| compound | space group | system | theory | remark | result |
|---|---|---|---|---|---|
| orthorhombic SnIn2O5 | Cmcm | iron incorporated on the tin sublattice (FeSn) | ML-r2SCAN with HSE06 band edges | further charges may be stable | transition level above valence band (+1/0) 1.20 eV |
| largely disordered PdTi on top of a-HfSiO4 | - | - | ML-r2SCAN meta-GGA | a learned potential made the glass; this method failed a lab check | effective work function 4.07 eV |
| V3Nb on top of a-ZrO2 | - | - | ML-r2SCAN meta-GGA | a learned potential made the glass | unrelaxed work of separation 3.83 J/m² |
| AuAl2 on ZnTe(110) | - | - | ML-r2SCAN meta-GGA | - | interface energy 0.88 J/m² |
| a-Hf0.51Si0.34Ba0.15O1.85 | - | - | ML-r2SCAN with HSE06's shift | a learned potential made the glass; this method failed a lab check | estimated Tauc gap 5.86 eV |
| orthorhombic Rh2LaGe2 | Pnma | - | ML-r2SCAN meta-GGA | - | bulk modulus 133 GPa |
| AlAsSb (Sb fraction 0.1875)/Al0.25Ga0.75As0.875P0.125 heterojunction, (110) orientation, at the in-plane lattice constant of GaP0.875Sb0.125 | - | - | ML-HSE06 + SOC | this method failed a lab check | electron barrier from the first layer into the second 0.56 eV |
| tetragonal MgIn2Te4 (magnesium indium telluride) | I-4 | neutral tellurium-site vacancy (VTe), Te-rich | ML-r2SCAN+rVV10 | - | formation energy 2.12 eV |
| a-Si0.64H0.36 (ρ = 1.901 g/cm³) | - | - | ML-r2SCAN meta-GGA | a learned potential made the glass | static dielectric constant 10.4 |
| Lu3Ni on top of a-ZrO2 | - | - | ML-r2SCAN meta-GGA | a learned potential made the glass; this method failed a lab check | effective work function 3.57 eV |
| orthorhombic Ga5Pd3La2(130) surface | Ibam | - | ML-r2SCAN meta-GGA | - | work function 3.71 eV |
| orthorhombic SmNdBa2Cs2S6 | Cmcm | - | ML-r2SCAN meta-GGA | - | electronic permittivity by r2SCAN 4.52 |
| a-As22Se78 | - | - | ML-r2SCAN+rVV10 | a learned potential made the glass | formation energy 0.03 eV/atom |
| rhombohedral Al2Mg3Se6(11-20) surface | R3 | - | ML-r2SCAN+rVV10 | - | surface energy 0.58 J/m² |
| BaNdGaO4 | Aem2 | - | ML-r2SCAN meta-GGA | - | bulk modulus 133 GPa |
| trigonal InRbO2 | P3121 | - | ML-r2SCAN+rVV10 | - | bulk modulus 56 GPa |